Machine-learning estimates, not calculations

crystal; system; method; energy lowering upon pairing, Cd_Si(-1) + Ge_C(0) → Cd_Si–Ge_C(-1) [eV]
3C-SiC; nearest-neighbour pair of Cd at a site normally held by Si and Ge at a site normally held by C; ML-predicted HSE06; 0.47